Calculated results with some random noise added

ZrHfO4 (Pc, #7), magnesium at the hafnium position adjacent to yttrium at the zirconium position, ordered alloy phase / approximate HSE06 hybrid DFT (remark: the host may rearrange around Mg_Hf–Y_Zr(+1); the host may rearrange around Mg_Hf(+1); a lower state of Mg_Hf(+1) may be missing) / binding energy E_b for Mg_Hf^+1 + Y_Zr^0 ⇌ (Mg_Hf–Y_Zr)^+1 (> 0 is attractive): 0.54 eV
polar orthorhombic HfO2 (Pca2_1, #29), strontium at the hafnium position adjacent to interstitial hydrogen / approximate HSE06 hybrid DFT (remark: the host may rearrange around Sr_Hf–H_i(+1)) / binding energy E_b for Sr_Hf^0 + H_i^+1 ⇌ (Sr_Hf–H_i)^+1 (> 0 is attractive): 0.01 eV
beta-Si3N4 (P6_3/m, #176), germanium at the silicon position adjacent to a vacancy on the nitrogen sublattice / approximate HSE06 hybrid DFT / binding energy E_b for Ge_Si^0 + V_N^0 ⇌ (Ge_Si–V_N)^0 (> 0 is attractive): 1.26 eV
monoclinic ZrO2, yttrium at the zirconium position adjacent to yttrium at the zirconium position / approximate HSE06 hybrid DFT (remark: the host may rearrange around Y_Zr–Y_Zr(+1); the host may rearrange around Y_Zr(+1)) / binding energy E_b for Y_Zr^0 + Y_Zr^+1 ⇌ (Y_Zr–Y_Zr)^+1 (> 0 is attractive): 1.35 eV
zinc blende SiGe, arsenic at the silicon position adjacent to antimony at the silicon position, ordered alloy phase / approximate HSE06 hybrid DFT / binding energy E_b for neutral pair from neutral constituents (> 0 is attractive): 0 eV
h-BN (P63/mmc), C on B's site next to interstitial H / approximate HSE06 hybrid DFT / binding energy E_b for C_B^+1 + H_i^-1 ⇌ (C_B–H_i)^0 (> 0 is attractive): 2.47 eV
monoclinic Ga2O3, carbon at the oxygen position adjacent to indium at the gallium position / approximate HSE06 hybrid DFT / binding energy E_b for C_O^+3 + In_Ga^0 ⇌ (C_O–In_Ga)^+3 (> 0 is attractive): 0.01 eV
α-Al2O3 (R-3c), Cl on O's site next to Zr on Al's site / approximate HSE06 hybrid DFT / binding energy E_b for Fermi energy at mid-gap (> 0 is attractive): -0.33 eV
zinc-blende InP (F-43m), N on P's site next to interstitial H / approximate HSE06 hybrid DFT / binding energy E_b for Fermi energy at mid-gap (> 0 is attractive): 1.28 eV
C (Fd-3m), As on C's site next to P on C's site / approximate HSE06 hybrid DFT (remark: As_C–P_C(-1) has rearranged away from the named sites; the host may rearrange around As_C–P_C(-1)) / binding energy E_b for As_C^0 + P_C^0 + e⁻ ⇌ (As_C–P_C)^-1 (> 0 is attractive): 3.21 eV
wurtzite AlN (P63mc), B on Al's site next to Mg on Al's site / approximate HSE06 hybrid DFT / binding energy E_b for B_Al^0 + Mg_Al^0 ⇌ (B_Al–Mg_Al)^0 (> 0 is attractive): 0.75 eV
diamond cubic Si (Fd-3m), Ga on Si's site next to In on Si's site / approximate HSE06 hybrid DFT / binding energy E_b for Ga_Si^-1 + In_Si^0 ⇌ (Ga_Si–In_Si)^-1 (> 0 is attractive): 0.43 eV
4H-SiC, silicon-on-carbon antisite defect adjacent to vanadium at the silicon position / approximate HSE06 hybrid DFT / binding energy E_b for Si_C^0 + vanadium_Si^0 ⇌ (Si_C–vanadium_Si)^0 (> 0 is attractive): 0.54 eV
cubic Sc2O3 (Ia-3), Zr on Sc's site next to Zr on Sc's site / approximate HSE06 hybrid DFT / binding energy E_b for neutral pair from neutral constituents (> 0 is attractive): 0.36 eV
HfSiO4 (I4_1/amd, #141), boron at the silicon position adjacent to a silicon-on-hafnium antisite defect / approximate HSE06 hybrid DFT / binding energy E_b for neutral pair from neutral constituents (> 0 is attractive): 1.29 eV
tetragonal TiSrO3 (I4/mcm, #140), aluminum at the titanium position adjacent to interstitial hydrogen / approximate HSE06 hybrid DFT (remark: sensitive to the host's soft mode; the perfect host can distort, which the reference lacks) / binding energy E_b for neutral pair from neutral constituents (> 0 is attractive): 2.76 eV